Predictions of a model fitted to DFT for possibly hypothetical materials (not first-principles results):

ML-r2SCAN predicts that Ag2SnV3S6 (P-62m) has a shear modulus of elasticity of 30.6 GPa. ML-r2SCAN predicts that orthorhombic CaCoSr$_{4}$ (Pmma, #51) has a shear modulus of elasticity of 8.8 GPa. ML-r2SCAN predicts that rhombohedral Y$_{2}$Mg$_{2}$ScZn$_{11}$Ga$_{7}$ (R$\bar{3}$m, #166) has a shear modulus of elasticity of 46.5 GPa. ML-r2SCAN gives orthorhombic Ca$_{9}$MgBi$_{3}$Sb$_{5}$Au$_{48}$ (Immm, #71) a shear modulus of elasticity of 19.5 GPa. ML-r²SCAN+U+rVV10 predicts that rhombohedral CrSbO$_{3}$ (R3m, #160) has a shear modulus of elasticity of 47.3 GPa. ML-r2SCAN gives Cs2Sn3Pb5Au20 (P4/mmm) a shear modulus of elasticity of 13.2 GPa. ML-r²SCAN+rVV10 predicts that orthorhombic GeV$_{2}$O$_{7}$ (Cmmm, #65) has a shear modulus of elasticity of 84 GPa. ML-r2SCAN gives tetragonal Pr$_{2}$Au$_{2}$Sn (P4/mbm, #127) a shear modulus of elasticity of 29.2 GPa. ML-r2SCAN predicts that Ba3Sr4Gd3Y3IrTe12 (R3) has a shear modulus of elasticity of 23.1 GPa. ML-r2SCAN gives rhombohedral RbBi$_{3}$S$_{4}$ (R$\bar{3}$m, #166) a shear modulus of elasticity of 16.0 GPa. ML-r2SCAN predicts that triclinic CsAcPbI$_{4}$F$_{2}$ (P1, #1) has a shear modulus of elasticity of 6.0 GPa. ML-r2SCAN predicts that orthorhombic Ho$_{3}$GeC (Cmcm, #63) has a shear modulus of elasticity of 57 GPa. ML-r²SCAN+rVV10 gives monoclinic HfTi$_{5}$C$_{3}$ (C2/m, #12) a shear modulus of elasticity of 113 GPa. ML-r²SCAN+U+rVV10 predicts that Ti9As3Pd2Cl3O17 (Imm2) has a shear modulus of elasticity of 30.4 GPa. ML-r2SCAN predicts that CaNiRhO4 (C2/c) has a shear modulus of elasticity of 42.1 GPa. ML-r2SCAN gives Mg3MnIn9Cu3Pd8 (Amm2) a shear modulus of elasticity of 36.1 GPa. ML-r²SCAN+rVV10 predicts that orthorhombic BaScLiTe$_{3}$ (Pnma, #62) has a shear modulus of elasticity of 21.8 GPa. ML-r2SCAN gives monoclinic Ti$_{12}$Ir$_{3}$As (P2/c, #13) a shear modulus of elasticity of 45.9 GPa. ML-r²SCAN+U predicts that monoclinic Ca$_{2}$WO$_{5}$ (P2$_{1}$/c, #14) has a shear modulus of elasticity of 59 GPa. ML-r2SCAN gives tetragonal WPt$_{8}$Cu (I4/mmm, #139) a shear modulus of elasticity of 90 GPa. ML-r2SCAN gives monoclinic Ba$_{20}$Zr$_{7}$H$_{4}$WO$_{38}$ (C2/c, #15) a shear modulus of elasticity of 45.3 GPa. ML-r²SCAN+rVV10 gives HgInAsSe (P-4m2) a shear modulus of elasticity of 18.8 GPa. ML-r2SCAN predicts that triclinic Sc$_{2}$SiGePb$_{2}$ (P1, #1) has a shear modulus of elasticity of 32.6 GPa. ML-r2SCAN gives monoclinic Pb$_{2}$(CN$_{2}$)Cl$_{2}$ (C2/m, #12) a shear modulus of elasticity of 12.7 GPa.